# Approximate values from a learned model (not simulated directly)

hexagonal Hf-V-Ag-Pd compound Hf2VAg2Pd15 [P63/mmc, No. 194] was studied in ML-r²SCAN, where its Debye temperature equals 295 K. cubic Mg6SiS8 [Fm-3m, No. 225] was studied in ML-r²SCAN, where its widest gap in the phonon density of states equals 0 1/cm.